Compound; Symmetry; Functional; Remark; Result
amorphous Si22Ga6.2Ge6.2O65.6; -; ML-r2SCAN with HSE06's shift; "a learned potential made the glass; this method failed a lab check"; refractive index n at λ = 633 nm 1.538
RbCd2AlS4 (rubidium cadmium aluminum sulfide); I-42m; ML-r²SCAN; -; electron mass m* in the basal (ab) plane 0.250 m_0
monoclinic InNbO4(010) with an orthorhombic CaZrO3(001) overlayer; -; ML-r2SCAN+rVV10 with HSE06 band edges; -; barrier height for electrons going from InNbO4 to CaZrO3 0.94 eV
Hf6Zr4Sc5Ta12Ti5V8; P4/mmm; ML-r²SCAN; -; cohesive energy per atom 6.04 eV atom⁻¹